| compound | space group | system | theory | remark | result |
|---|---|---|---|---|---|
| Ba3PbN | No. 221 | - | ML-r2SCAN | - | predicted E_gap 0.00 eV |
| Ta5Tm2P | No. 140 | - | ML-r2SCAN | - | electrical resistivity at 300 K 96 μΩ-cm |
| Ba(110)/C-terminated Ti3AlC(111) interface | - | - | ML-r²SCAN+rVV10 | this method failed a lab check | work of separation 2.10 J/m² |
| Be3GaAlSi6O18 | No. 163 | - | ML-r2SCAN | - | bulk modulus B0 174 GPa |
| Mg2Sc2O5 | Cm | temperature: 300 | ML-r2SCAN | - | average lattice thermal conductivity κL at 300 K without isotope scattering (Boltzmann transport equation, r2SCAN) 11.7 W/(m K) |
| LaScO3/SrZr0.5Ti0.5O3 grown on Sr0.5Pb0.5Zr0.5Ti0.5O3(001) | - | - | an ML model of a dielectric-dependent hybrid + spin-orbit coupling | this method failed a lab check | valence band offset Ev(LaScO3) − Ev(SrZr0.5Ti0.5O3) 0.19 eV |
| Nb4BN2 | No. 63 | B–Nb exchange defect, charge: 0 | ML-r2SCAN | - | formation energy of a close antisite pair 8.47 eV |
| BiGaIr2S6 | No. 11 | Mn-for-Ir substitution | ML-r²SCAN with HSE06 band edges | further charges may be stable | (0/-) thermodynamic transition level above the valence band edge 0.52 eV |